Estimated by a model fitted to DFT

According to ML-predicted DFT-HSE06, the rhenium-oxygen pair (Re_Ga–O_P) in GaP has a complex binding energy for Fermi level at the conduction band minimum (isolated defects minus complex) of 0.58 eV.
According to ML-DFT-HSE06, O on C's site next to S on C's site in 3C-SiC (F-43m) has a complex binding energy for (O_C-S_C) (q = +4) formed from O_C (q = +2) + S_C (q = +2) (isolated defects minus complex) of -1.75 eV.
According to ML-predicted DFT-HSE06, Br on N's site next to a vacancy of Al in wurtzite AlN (P63mc) has a complex binding energy for (Br_N-V_Al) (q = -1) formed from Br_N (q = +2) + V_Al (q = -3) (isolated defects minus complex) of 4.67 eV.
According to ML-DFT-HSE06, the titanium-potassium pair (Ti_In–K_In) in c-In2O3 has a complex binding energy for neutral defects (isolated defects minus complex) of 2.58 eV.